## RbRuS2 (space group C2/c)
ML-r2SCAN meta-GGA results
modulus of rigidity: 11.1 GPa

## SrScSi$_{2}$ (space group No. 123)
ML-r2SCAN meta-GGA results
B$_{0}$: 64 GPa

## MgZn3Se4 (space group I-42m), B on Mg's site
ML-r2SCAN with HSE06 band edges results
remark: further charges may be stable
charge-state transition level (+1/0) referenced to the VBM: 2.35 eV

## SiAs$_{4}$Se$_{8}$ (space group No. 216), O atom occupying an As lattice site
ML-r2SCAN+rVV10 with HSE06 band edges results
remark: further charges may be stable
charge-state transition level (+1/0) referenced to the VBM: 0.38 eV

## amorphous SiO$_{2}$/HfO$_{2}$ gate stack with 75% La–25% Ti oxide dipole layer
ML-r2SCAN meta-GGA results
remark: a learned potential made the glass; this method failed a lab check; the HfO2 is largely crystalline
Vth change: -0.496 V

## LaAg$_{2}$In$_{3}$ (space group No. 71)
ML-r2SCAN meta-GGA results
Drude plasma energy ħΩ_p: 3.60 eV

## ordered Hf$_{0.75}$Ti$_{0.25}$O$_{2}$ (space group No. 2), H interstitial
an ML model of the study of a defect (r2SCAN, against HSE06's band edges) results
remark: further charges may be stable
energy of formation of the defect with the Fermi energy at the gap centre, in the growth limit that favours it: 0.31 eV

## Au$_{6}$GaGe (space group No. 187)
ML-r2SCAN meta-GGA results
B$_{0}$: 124 GPa

## TiGe2O4 (space group P42/mbc)
ML-DFT (PBEsol) results
optical permittivity ε$_{opt}$: 7.08

## NiCu$_{8}$ (space group No. 139)
ML-r2SCAN meta-GGA results
r2SCAN plasma frequency: 6.68 eV

## Mg3V2O8 (space group Cmce)
ML-r2SCAN meta-GGA results
B$_{0}$: 122 GPa

## amorphous Hf59Zr36La5 oxide
ML-r2SCAN+rVV10 results
remark: a learned potential made the glass
E: 141 GPa

## R-3c GaF3(01-12) on Fm-3m CaO(100)
ML-r2SCAN+rVV10 results
remark: this method failed a lab check
separation work: 0.36 J/m^2

## a-Ga$_{23}$Si$_{17}$Se$_{20}$S$_{40}$ (at.%)
ML-HSE06 hybrid DFT results
remark: a learned potential made the glass
estimated energy gap excluding band tails: 2.93 eV

## KHSO$_{4}$ (110) surface (space group No. 14)
ML-r2SCAN+rVV10 results
E$_{surf}$: 0.29 J/m^2

## In0.3125Ga0.6875As/GaAs0.6875P0.3125 on In0.8125Al0.1875As(001)
ML-HSE06 with spin–orbit coupling results
remark: this method failed a lab check
E$_{v}$(In$_{0.3125}$Ga$_{0.6875}$As) - E$_{v}$(GaAs$_{0.6875}$P$_{0.3125}$): -0.05 eV

## trigonal CaMg$_{2}$Bi$_{2}$(0001)/M-GdNbO$_{4}$(22-1) interface, coincidence cell 2
ML-r2SCAN+rVV10 with HSE06 band edges results
remark: 4f levels left out
E$_{v}$(CaMg$_{2}$Bi$_{2}$) - E$_{v}$(GdNbO$_{4}$): 4.87 eV

## CuMnNbO$_{4}$ (010) surface (space group No. 63)
ML-r2SCAN+U results
ionization potential: 5.73 eV

## P63/mmc WSe2(0001) on R-3m Bi2Te2Se(0001)
ML-r2SCAN+rVV10 results
remark: this method failed a lab check
separation work: 0.28 J/m^2

## a-Ge$_{34}$As$_{16}$Te$_{50}$ (at.%)
ML-r2SCAN+D3 results
remark: a learned potential made the glass
form. energy: 0.08 eV per atom

## Mg$_{2}$GaNbN$_{4}$ (space group No. 82), temperature: 300
ML-r2SCAN meta-GGA results
average LTC at room temperature excluding isotope scattering, from r2SCAN Boltzmann transport calculations: 53 W/(m·K)

## AlP$_{3}$N$_{6}$ (space group No. 122)
ML-r2SCAN meta-GGA results
estimated bandgap energy: 4.11 eV

## a-Zr$_{23}$Ge$_{3}$Se$_{74}$ (at.%)
ML-r2SCAN+rVV10 results
remark: a learned potential made the glass
mass density: 4.77 g/cm³

## Hf$_{2}$NbZn (001) surface (space group No. 123)
ML-r2SCAN meta-GGA results
workfunction: 4.05 eV

## interface of In$_{0.1875}$Al$_{0.125}$Ga$_{0.6875}$As with In$_{0.1875}$Ga$_{0.8125}$As$_{0.625}$P$_{0.375}$, pseudomorphic on InP(001)
ML-HSE06 with spin–orbit coupling results
remark: this method failed a lab check
E$_{c}$(In$_{0.1875}$Ga$_{0.8125}$As$_{0.625}$P$_{0.375}$) - E$_{c}$(In$_{0.1875}$Al$_{0.125}$Ga$_{0.6875}$As): 0.07 eV

## Ba4PuN5 (space group I4)
ML-r2SCAN+rVV10 results
B$_{0}$: 66 GPa

## Yb(OH)$_{2}$F (space group No. 11)
ML-r2SCAN+rVV10 results
effective mass of a hole (m*$_{h}$): 4.2 m_0

## amorphous Ni54Si25Ge21 oxide
ML-r2SCAN+rVV10 results
remark: a learned potential made the glass
energy of formation from the elements: -2.08 eV per atom

## hexagonal Ru(10-10)/cubic ZnAl$_{2}$O$_{4}$(100) interface
ML-r2SCAN+rVV10 with HSE06 band edges results
remark: this method failed a lab check
n-type Schottky barrier: 2.55 eV

## Y$_{2}$CoSn$_{3}$ (space group No. 8)
ML-r2SCAN meta-GGA results
estimated bandgap energy: 0.00 eV

## amorphous S76La24 oxide
an ML model of a learned potential results
mass density: 3.54 g/cm³

## BaCa$_{2}$VF$_{8}$ (space group No. 10)
ML-r2SCAN+U results
conduction-band effective mass: 0.63 m_0